Machine-learning estimates, not calculations

crystal	functional	remark	interfacial work of separation [J/m²]
tetragonal Ta5Si3(110)/hexagonal FeSn(10-10) interface	ML-r2SCAN+rVV10	-	3.63
hexagonal HfB2(11-20)/orthorhombic Ca2SnO4(010) interface	ML-r2SCAN+rVV10	this method failed a lab check: work of separation	3.15